Estimates, from a fitted model

Each compound, then its ML-estimated energy of formation [eV/atom]
Cd0.99Sr0.01Cl2 (R-3m), -1.37
LuOF, -4.18
La<sub>3</sub>GaBCl<sub>3</sub>, -1.74
Li<sub>5</sub>Cd<sub>3</sub>Br<sub>2</sub>N<sub>3</sub>, -0.63
V2FeNi, -0.17
MgSiF<sub>6</sub>, -3.67
CuBiS<sub>2</sub>I, -0.37
Nd<sub>3</sub>Eu<sub>4</sub>Gd<sub>3</sub>O<sub>15</sub>, -3.63